Estimates from a network trained on simulations for real and hypothetical materials (not first-principles results):

- Sc31GaO32(O2)16 (Cm): ML-r2SCAN meta-GGA bulk modulus 172 GPa
- bilayer NbNi2S3: ML-r2SCAN+rVV10 (remark: this method failed a lab check) ideal work of separation 0.359 J/m2
- monoclinic K₃AgHgAs₂ (Pc, No. 7), neutral vacancy on the silver sublattice, under silver-rich conditions: ML-r2SCAN meta-GGA E_f 1.20 eV
- TiN (100)–ML HfSe₂ interface: ML-r2SCAN+rVV10 with HSE06 band edges (remark: this method failed a lab check) Schottky barrier Φn 0.14 eV
- hexagonal AlN (0001)B/tetragonal Ca₂ZnN₂ (001) heterojunction: ML-r2SCAN+rVV10 with HSE06 band edges valence band offset (AlN relative to Ca₂ZnN₂) -1.43 eV
- Cs9Na2V3S3O11 (P21/m): ML-r2SCAN meta-GGA (remark: without LO-TO splitting) highest-frequency Γ mode without LO–TO splitting 966 1/cm
- MgEr on InP(001): ML-r2SCAN with HSE06 band edges (remark: this method failed a lab check; 4f levels left out) Schottky barrier Φn 0.05 eV
- (101)-oriented monoclinic Ti₂Pt₂SnGe surface (Pm, No. 6): ML-r2SCAN+rVV10 γ_surf 2.06 J/m2
- Al0.625Ga0.375N/In0.3125Al0.4375Ga0.25N on In0.125Ga0.875N(0001): ML-HSE06 with spin–orbit coupling (remark: this method failed a lab check) conduction band offset (In₀.₃₁₂₅Al₀.₄₃₇₅Ga₀.₂₅N relative to Al₀.₆₂₅Ga₀.₃₇₅N) -1.03 eV
- monoclinic samarium hydroxysulfate (P2₁/c, No. 14), 300 K: ML-r2SCAN meta-GGA lattice thermal conductivity without isotope scattering 2.36 W/(m·K)
- CuPd (110) on a SrO-ended cubic perovskite-type SrTiO₃ (001) substrate: ML-r2SCAN+rVV10 with HSE06 band edges Schottky barrier Φn 1.47 eV
- hexagonal ZrBe₅ (P6/mmm, No. 191): ML-r2SCAN meta-GGA enthalpy of formation -0.24 eV atom⁻¹
- orthorhombic ordered Cs₀.₅Na₀.₅C (Pbcm, No. 57): ML-r2SCAN meta-GGA enthalpy of formation 0.13 eV atom⁻¹
- Ba(110) on YPO4(100) (zircon structure): ML-r2SCAN+rVV10 with HSE06 band edges Schottky barrier Φn 2.10 eV
- (112̄2)-oriented hexagonal RuCu₂ surface (P6₃/mmc, No. 194): ML-r2SCAN+rVV10 γ_surf 2.40 J/m2
- monoclinic RbSrLi₂La₃Te₆Se (P2₁/c, No. 14), 300 K: ML-r2SCAN+rVV10 lattice thermal conductivity without isotope scattering 1.44 W/(m·K)
- monoclinic AgGaSeS (Cc, No. 9): ML-r2SCAN+rVV10, quasi-harmonic to first order r²SCAN orientation-averaged coefficient of linear thermal expansion at 300 K 5.9 10⁻⁶/K
- cubic Ca₃Al₂Ge₃O₁₂ (Ia3̄d, No. 230): ML-r2SCAN meta-GGA (remark: without LO-TO splitting) highest-frequency Γ mode without LO–TO splitting 840 1/cm
- Rh₂Si/ZnSe (110): ML-r2SCAN meta-GGA interface energy per unit area 1.35 J/m2
- glassy In₀.₆₇La₀.₂₁Sn₀.₁₂O₁.₅₆: ML-r2SCAN+rVV10 (remark: a learned potential made the glass) energy of formation from the elements -2.18 eV atom⁻¹
- Zn3Sn on amorphous HfO2 with 7 O/nm² between them: ML-r2SCAN meta-GGA (remark: a learned potential made the glass; this method failed a lab check) effective work function 4.57 eV
- triclinic CdIn₂Te₃Se (P1, No. 1): ML-r2SCAN+rVV10 bulk modulus 29.4 GPa
- CoSi₂ (111)–ML Sb₂Te₃ interface: ML-r2SCAN+rVV10 with HSE06 band edges (remark: this method failed a lab check) Schottky barrier Φn -0.03 eV
- HfSn/InAlP₂ (001): ML-r2SCAN with HSE06 band edges (remark: this method failed a lab check) Schottky barrier Φn 1.01 eV
- cubic Rh₆Zn₂B (Fm3̄m, No. 225): ML-r2SCAN meta-GGA bare plasma frequency ωpl 5.15 eV
- monoclinic Zn₃In₂Se₆ (Cm, No. 8): ML-r2SCAN+rVV10 effective mass of a hole (m*h) 0.71 m₀
- tetragonal Nb₂OsB₂ (P4/mnc, No. 128), Nb_Os + Os_Nb antisite pair, charge: 0: ML-r2SCAN meta-GGA defect formation energy E_form of a closely spaced antisite pair 2.12 eV
- Pm-3n Nb3Pt(100) on P-4m2 InGaAs2(112) [zincblende (110)]: ML-r2SCAN+rVV10 (remark: this method failed a lab check) work of separation W_sep 2.63 J/m2
- Sr₀.₅Pb₀.₅HfO₃/KNbO₃ heterojunction, (001) orientation, at the in-plane lattice constant of YAl₀.₅Lu₀.₅O₃: an ML model of a dielectric-dependent hybrid with spin–orbit coupling (remark: this method failed a lab check) valence band offset (Sr₀.₅Pb₀.₅HfO₃ relative to KNbO₃) 0.97 eV
- (101̄3)-oriented trigonal SrYAuTe₂S surface (P3, No. 143): ML-r2SCAN meta-GGA E_vac − E_VBM 4.82 eV
- amorphous B65Zr25H10 at 2.816 g/cm³: ML-r2SCAN meta-GGA (remark: a learned potential made the glass) static relative permittivity 18.2
- orthorhombic Pb₂Te₃O₈ (Cmcm, No. 63): ML-r2SCAN meta-GGA rigidity modulus 19.2 GPa